According to ML-r2SCAN+rVV10, BeAl16Hg7Se32 [P3m1] (at 300 K) has a lattice thermal conductivity κ$_{l}$ in the absence of isotopic disorder of 1.5 W/mK. According to ML-r2SCAN meta-GGA, the cesium copper cobalt fluoride CsCuCoF$_{6}$ [C2] (at 300 K) has a lattice thermal conductivity κ$_{l}$ in the absence of isotopic disorder of 1.1 W/mK. At the ML-r2SCAN+rVV10 level, the scandium silver selenide ScAgSe$_{2}$ [P$\bar{3}$m1] (at 300 K) shows a lattice thermal conductivity κ$_{l}$ in the absence of isotopic disorder of 1.2 W/mK. According to ML-r2SCAN meta-GGA, SiO(O$_{2}$) [C2/c] has a directionally averaged lattice thermal conductivity κ$_{l}$ at 300 K for a monoisotopic composition (Peierls–Boltzmann equation, r2SCAN) of 7 W/mK. At the ML-r2SCAN+rVV10 level, CaYAl$_{2}$CuSe$_{5}$S [Ama2] shows a directionally averaged lattice thermal conductivity κ$_{l}$ at 300 K for a monoisotopic composition (Peierls–Boltzmann equation, r2SCAN) of 1.1 W/mK. At the ML-r2SCAN meta-GGA level, B$_{2}$S$_{3}$ [P2$_{1}$/m] (at 300 K) shows a lattice thermal conductivity κ$_{l}$ in the absence of isotopic disorder of 24 W/mK. At the ML-r2SCAN meta-GGA level, MgAsPRu [P$\bar{1}$] shows a directionally averaged lattice thermal conductivity κ$_{l}$ at 300 K for a monoisotopic composition (Peierls–Boltzmann equation, r2SCAN) of 10 W/mK. At the ML-r2SCAN+rVV10 level, HGe$_{2}$AsS$_{6}$ [C2/c] (at 300 K) shows a lattice thermal conductivity κ$_{l}$ in the absence of isotopic disorder of 1.2 W/mK. At the ML-r2SCAN meta-GGA level, Hf2O(PO4)2 [C2/m] (at 300 K) shows a lattice thermal conductivity κ$_{l}$ in the absence of isotopic disorder of 6 W/mK. According to ML-r2SCAN+rVV10, YBiMgSe4 [P2] (temperature: 300) has a directionally averaged lattice thermal conductivity κ$_{l}$ at 300 K for a monoisotopic composition (Peierls–Boltzmann equation, r2SCAN) of 1.7 W/mK. At the ML-r2SCAN+U level, AgBi2TaO6 [P21] (at 300 K) shows a lattice thermal conductivity κ$_{l}$ in the absence of isotopic disorder of 1.2 W/mK. According to ML-r2SCAN meta-GGA, C$_{10}$H$_{9}$NO$_{3}$S [P$\bar{1}$] (at 300 K) has a lattice thermal conductivity κ$_{l}$ in the absence of isotopic disorder of 1.5 W/mK. At the ML-r2SCAN meta-GGA level, MgAg$_{6}$As$_{4}$O$_{16}$ [P1] (at 300 K) shows a lattice thermal conductivity κ$_{l}$ in the absence of isotopic disorder of 1.1 W/mK. According to ML-r2SCAN meta-GGA, Na$_{9}$CoSi$_{6}$O$_{18}$ [R$\bar{3}$] (temperature: 300) has a directionally averaged lattice thermal conductivity κ$_{l}$ at 300 K for a monoisotopic composition (Peierls–Boltzmann equation, r2SCAN) of 3.1 W/mK. At the ML-r2SCAN meta-GGA level, TlCu3S2 [P21/c] (temperature: 300) shows a directionally averaged lattice thermal conductivity κ$_{l}$ at 300 K for a monoisotopic composition (Peierls–Boltzmann equation, r2SCAN) of 0.4 W/mK. At the ML-r2SCAN meta-GGA level, Bi$_{2}$Zn$_{5}$B$_{4}$O$_{14}$ [Cm] (at 300 K) shows a lattice thermal conductivity κ$_{l}$ in the absence of isotopic disorder of 2.0 W/mK. At the ML-r2SCAN meta-GGA level, KNbW$_{2}$Si$_{6}$As$_{12}$ [P$\bar{6}$2m] (temperature: 300) shows a directionally averaged lattice thermal conductivity κ$_{l}$ at 300 K for a monoisotopic composition (Peierls–Boltzmann equation, r2SCAN) of 12 W/mK. At the ML-r2SCAN+rVV10 level, OsV2S6 [P63/mcm] (temperature: 300) shows a directionally averaged lattice thermal conductivity κ$_{l}$ at 300 K for a monoisotopic composition (Peierls–Boltzmann equation, r2SCAN) of 42 W/mK. According to ML-r2SCAN meta-GGA, NaSr3Al3Ag2O9 [P63/m] (at 300 K) has a lattice thermal conductivity κ$_{l}$ in the absence of isotopic disorder of 1.8 W/mK. According to ML-r2SCAN+rVV10, Cu3TaTe3S [R3m] (at 300 K) has a lattice thermal conductivity κ$_{l}$ in the absence of isotopic disorder of 5 W/mK. At the ML-r2SCAN meta-GGA level, the terbium palladium sulfide Tb$_{2}$Pd$_{2}$S$_{7}$ [Fd$\bar{3}$m] (temperature: 300) shows a directionally averaged lattice thermal conductivity κ$_{l}$ at 300 K for a monoisotopic composition (Peierls–Boltzmann equation, r2SCAN) of 5 W/mK. According to ML-r2SCAN meta-GGA, NbVO5 [P4/n] (at 300 K) has a lattice thermal conductivity κ$_{l}$ in the absence of isotopic disorder of 6 W/mK. At the ML-r2SCAN meta-GGA level, the copper silver bismuth oxide CuAgBi$_{2}$O$_{4}$ [P$\bar{6}$m2] (at 300 K) shows a lattice thermal conductivity κ$_{l}$ in the absence of isotopic disorder of 4 W/mK. According to ML-r2SCAN meta-GGA, Sr$_{2}$CaSc$_{6}$Ti$_{3}$S$_{18}$ [P2$_{1}$2$_{1}$2$_{1}$] has a directionally averaged lattice thermal conductivity κ$_{l}$ at 300 K for a monoisotopic composition (Peierls–Boltzmann equation, r2SCAN) of 1.2 W/mK. According to ML-r2SCAN meta-GGA, the zinc cadmium mercury selenide Zn$_{2}$CdHgSe$_{4}$ [P$\bar{3}$1m] has a directionally averaged lattice thermal conductivity κ$_{l}$ at 300 K for a monoisotopic composition (Peierls–Boltzmann equation, r2SCAN) of 1.2 W/mK. At the ML-r2SCAN+U level, the iron ruthenium oxide FeRuO$_{4}$ [I4$_{1}$md] (at 300 K) shows a lattice thermal conductivity κ$_{l}$ in the absence of isotopic disorder of 15 W/mK. At the ML-r2SCAN meta-GGA level, Al$_{2}$CS [Pc] shows a directionally averaged lattice thermal conductivity κ$_{l}$ at 300 K for a monoisotopic composition (Peierls–Boltzmann equation, r2SCAN) of 56 W/mK. According to ML-r2SCAN meta-GGA, K$_{3}$HTe [Pm$\bar{3}$m] (temperature: 300) has a directionally averaged lattice thermal conductivity κ$_{l}$ at 300 K for a monoisotopic composition (Peierls–Boltzmann equation, r2SCAN) of 1.2 W/mK. According to ML-r2SCAN meta-GGA, Ba2Fe2OTe2F2 [I4/mmm] (at 300 K) has a lattice thermal conductivity κ$_{l}$ in the absence of isotopic disorder of 2.7 W/mK. At the ML-r2SCAN meta-GGA level, AlP$_{3}$O$_{9}$ [Cc] (at 300 K) shows a lattice thermal conductivity κ$_{l}$ in the absence of isotopic disorder of 4 W/mK. According to ML-r2SCAN meta-GGA, C2H4N8O2Zn [C2/c] (temperature: 300) has a directionally averaged lattice thermal conductivity κ$_{l}$ at 300 K for a monoisotopic composition (Peierls–Boltzmann equation, r2SCAN) of 2.0 W/mK. At the ML-r2SCAN meta-GGA level, Sr2Ta3NbO12 [C2] (at 300 K) shows a lattice thermal conductivity κ$_{l}$ in the absence of isotopic disorder of 2.1 W/mK.